Machine-learning estimates, not calculations

ML-predicted HSE06 gives a single Sc atom replacing Ga and one W atom in place of a host Ga atom side by side in β-Ga2O3 a complex binding energy for total charge +1 of 0.04 eV.
ML-HSE06 predicts that O substituting for Zn as a nearest neighbour of B at a site normally held by Ga in InGaZnO4 [P2/m] (an ordered alloy) has a binding energy evaluated at the valence band's top of 0.48 eV.
ML-predicted HSE06 gives antimony at a copper site next to tungsten on the copper site in cuprite (Cu2O) an energy gain upon Sb_Cu(0) + W_Cu(-1) → Sb_Cu–W_Cu(-1) of 0.17 eV.
estimated HSE06 predicts that a nearest-neighbor pair of the nitrogen vacancy and a Mg_B substitution in c-BN has a pair binding energy at total charge 0 of 3.03 eV.
surrogate HSE06 gives the Au_Si substitutional defect adjacent to Si occupying one C site in 3C-SiC a binding energy of the complex formed via Au_Si(-2) + Si_C(0) → Au_Si–Si_C(-2) of 0.93 eV.
surrogate HSE06 predicts that F on Te's site next to La on Cd's site in sphalerite-type CdTe has a binding energy (positive if they attract) (Fermi level at mid-gap) of 0.16 eV.
ML-HSE06 predicts that interstitial Mn as a nearest neighbour of a single Al atom replacing Si in β-Si3N4 has a neutral complex dissociation energy of 3.37 eV.
ML-predicted HSE06 predicts that the nearest-neighbour pair of Y occupying one Sn site and the C interstitial in litharge-type SnO has a binding energy of the +1 complex of 0.43 eV.
ML-HSE06 predicts that Be occupying one Zr site and one Ti atom in place of a host Si atom side by side in zircon, ZrSiO4 has a binding energy (positive if they attract) (Be_Zr(+2) + Ti_Si(0) → Be_Zr–Ti_Si(+2)) of 0.73 eV.
ML-estimated HSE06 gives the Be-on-Ga substitution with Hf substituting for Ga as its nearest neighbour in zinc-blende GaP [F-43m] a E_B (neutral) of 2.64 eV.
surrogate HSE06 predicts that a nearest-neighbor pair of Au at a Si site and an As atom occupying a Ge site in SiGe, ordered as zinc blende (the real alloy is random) has a complex binding energy with E_F at mid-gap of 0.82 eV.
ML-estimated HSE06 gives the Ga_O-Cu_i pair in m-ZrO2 a binding energy (positive if they attract) (Ga_O(+1) + Cu_i(+1) → Ga_O–Cu_i(+2)) of 0.62 eV.